Estimates from a network trained on simulations for real and hypothetical materials (not calculations).

compound, symmetry, system, method, remark, result
germania (GeO2), P1, Li in an interstitial position, ML-HSE, further charges may be stable, (0/+1) defect level above the top of the valence band 4.80 eV
plutonium dioxide (PuO2), I4_1/a, (112)-oriented surface, ML-r²SCAN, -, surface energy per unit area 1.02 J m-2
"In0.8125Al0.1875As/In0.375Al0.5625Ga0.0625P heterojunction, pseudomorphic on InP(001)", -, -, ML-HSE06 with spin–orbit coupling, this method failed a lab check, valence-band edge of In0.8125Al0.1875As above that of In0.375Al0.5625Ga0.0625P 0.49 eV
AgAl4F7, Imm2, -, ML-r²SCAN, without LO-TO splitting, maximum zone-center phonon frequency (no LO-TO splitting) 733 cm-1
cubic LiF (100) on orthorhombic LaAsTe (001), -, -, ML-r2SCAN+rVV10 with HSE06 band edges, -, valence-band edge of LiF above that of LaAsTe -6.39 eV
Bi4GeS7, C2/m, -, ML-vdW-DF-cx, -, predicted energy band gap 0.56 eV
amorphous SiO2/HfO2 with an oxide layer of 75% Gd and 25% Mo, -, -, ML-r²SCAN, a learned potential made the glass; this method failed a lab check; the HfO2 is largely crystalline, ΔVth -0.335 V
ScW2Cr, F-43m, -, ML-r²SCAN, -, G 72 GPa